Surrogate-model predictions

anatase (TiO2), Zn-Cr pair (Zn_Ti–Cr_i); ML-hybrid DFT (HSE06); binding energy for Zn_Ti′′ + Cr_i^{••••••} ⇌ (Zn_Ti-Cr_i)^{••••} (positive if bound): 2.09 eV
Si-I, Ag-Mn pair (Ag_Si–Mn_i); surrogate hybrid DFT (HSE06); binding energy for neutral defects (positive if bound): 2.03 eV
hexagonal GaN, Be-Li pair (Be_i–Li_i); estimated hybrid DFT (HSE06); binding energy for EF at the VBM (positive if bound): -0.76 eV
diamond-cubic Ge in #227, Cu-Li pair (Cu_i–Li_i); ML-estimated hybrid DFT (HSE06); binding energy for Cu_i^{•} + Li_i^{•} ⇌ (Cu_i-Li_i)^{••} (positive if bound): -0.13 eV
rhombohedral LiTaO3, O-vacancy-assisted migration of O-site Si, q = +2; ML-DFT (r2SCAN); migration barrier: 2.45 eV
wurtzite BeO, Cu-Co pair (Cu_Be–Co_i); estimated hybrid DFT (HSE06) (remark: shallow levels aren't counted); triple acceptor level (-2/-3) above Ev: 9.53 eV
sinoite (Si2N2O), P-Sn pair (P_Si–Sn_Si); surrogate hybrid DFT (HSE06); binding energy for neutral defects (positive if bound): 1.19 eV
zinc-blende AlAs, interstitial Co diffusion, q = +1; ML-hybrid DFT (HSE06); migration barrier: 0.65 eV
alpha-quartz SiO2 in P3221, S on O's site next to Y on Si's site; ML-predicted hybrid DFT (HSE06) (remark: shallow levels aren't counted); acceptor ionization energy (0/-1): 3.48 eV
monoclinic HfO2 in #14, Nb-Zr pair (Nb_Hf–Zr_Hf); ML-hybrid DFT (HSE06); binding energy for Nb_Hf^{×} + Zr_Hf^{×} ⇌ (Nb_Hf-Zr_Hf)^{×} (positive if bound): 0 eV
4H-SiC, Au-F pair (Au_C–F_i); surrogate hybrid DFT (HSE06); binding energy for EF at the VBM (positive if bound): 0.96 eV
tetragonal ZrO2, interstitial Ag diffusion, q = +1; ML-estimated hybrid DFT (HSE06); migration barrier: 1.6 eV
cubic GaAs, Cu-Sb pair (Cu_Ga–Sb_Ga); surrogate hybrid DFT (HSE06); binding energy for Cu_Ga′ + Sb_Ga^{••} ⇌ (Cu_Ga-Sb_Ga)^{•} (positive if bound): 0.68 eV
beta-Ga2O3, Al-P pair (Al_Ga–P_O); ML-predicted hybrid DFT (HSE06); binding energy for Al_Ga^{×} + P_O′ ⇌ (Al_Ga-P_O)′ (positive if bound): -0.27 eV
InGaZnO4 in #10, Na-Si pair (Na_Zn–Si_Ga), ordered alloy structure; ML-hybrid DFT (HSE06); binding energy for Na_Zn^{×} + Si_Ga^{•} ⇌ (Na_Zn-Si_Ga)^{•} (positive if bound): 0.31 eV
wurtzite ZnO in #186, N-S pair (N_O–S_O); estimated hybrid DFT (HSE06) (remark: shallow levels aren't counted); acceptor ionization energy (0/-1): 1.61 eV
bixbyite In2O3 in #206, Te-Y pair (Te_O–Y_In); ML-hybrid DFT (HSE06); binding energy for Te_O^{••••} + Y_In^{×} ⇌ (Te_O-Y_In)^{••••} (positive if bound): 0.31 eV
hexagonal La2O3 in #164, Ge-Cr pair (Ge_La–Cr_i); estimated hybrid DFT (HSE06) (remark: shallow levels aren't counted); double donor level (+2/+1) below Ec: 2.21 eV
h-BN in #194, Mo-S pair (Mo_B–S_N); ML-hybrid DFT (HSE06) (remark: shallow levels aren't counted); acceptor ionization energy (0/-1): 5.27 eV
β-Si3N4 in P63/m, Zn on Si's site next to interstitial O; ML-estimated hybrid DFT (HSE06) (remark: shallow levels aren't counted); transition level (-2/-4) above Ev: 3.34 eV
cuprite Cu2O, Mo-Be pair (Mo_Cu–Be_i); surrogate hybrid DFT (HSE06) (remark: shallow levels aren't counted); donor level (+1/0) above Ev: 1.48 eV
CuAu-I ordered InGaAs2, Sn-O pair (Sn_In–O_i), ordered alloy structure; ML-estimated hybrid DFT (HSE06); binding energy for Sn_In^{•} + O_i^{×} ⇌ (Sn_In-O_i)^{•} (positive if bound): 0.07 eV
zircon-type HfSiO4, interstitial vanadium diffusion, q = +3; ML-estimated DFT (r2SCAN); migration barrier: 0.76 eV
wurtzite AlN, Sn-Zn pair (Sn_Al–Zn_Al); ML-hybrid DFT (HSE06); binding energy for EF at midgap (positive if bound): 0.59 eV